Q: What does ML-r²SCAN give for ordered BeTe0.125Se0.875 (R3m, no. 160)?
A: The magnetic moment per atom is 0.000 μ_B/atom.

Q: What does ML-r2SCAN+U give for La3 Li1 O10 Sr1 V1 Y1 (P1, no. 1)?
A: The predicted minimum direct energy gap is 2.62 eV.